ML estimates for possibly hypothetical materials (not simulated directly):

1. BaRhIn5 (space group No. 123): ML-r2SCAN meta-GGA ε″ (interband, 5 eV) 5.41
2. LaNiPdCo (space group No. 164): ML-r2SCAN meta-GGA ε″ (interband, 5 eV) 6.52
3. CaIn2Au8 (space group No. 12): ML-r2SCAN meta-GGA ε″ (interband, 5 eV) 4.88
4. BaAuPd2P (space group No. 107): ML-r2SCAN meta-GGA ε″ (interband, 5 eV) 5.68
5. Ba3NiP4 (space group Immm): ML-r2SCAN meta-GGA ε″ (interband, 5 eV) 6.97
6. Y4Co3Ga (space group Pmm2): ML-r2SCAN meta-GGA ε″ (interband, 5 eV) 5.58
7. La8Si3SbTe4 (space group No. 38): ML-r2SCAN+rVV10 ε″ (interband, 5 eV) 8.9
8. LaRhGa2 (space group No. 11): ML-r2SCAN meta-GGA ε″ (interband, 5 eV) 8.23
9. Mn2Pt2Si (space group No. 15): ML-r2SCAN meta-GGA ε″ (interband, 5 eV) 8.13
10. Ba3Al (space group Pnma): ML-r2SCAN meta-GGA ε″ (interband, 5 eV) 2.39
11. PrNiY2 (space group No. 63): ML-r2SCAN meta-GGA ε″ (interband, 5 eV) 5.02
12. PtAgGe3 (space group No. 12): ML-r2SCAN meta-GGA ε″ (interband, 5 eV) 7.98
13. LiDy2Al4SnP16 (space group P4/nbm): ML-r2SCAN meta-GGA ε″ (interband, 5 eV) 13.6
14. Ba2Y2Sc6Bi (space group No. 31): ML-r2SCAN meta-GGA ε″ (interband, 5 eV) 4.51
15. BaSiPd2Sc4 (space group No. 38): ML-r2SCAN meta-GGA ε″ (interband, 5 eV) 6.89
16. NdV2P2 (space group No. 139): ML-r2SCAN meta-GGA ε″ (interband, 5 eV) 9.5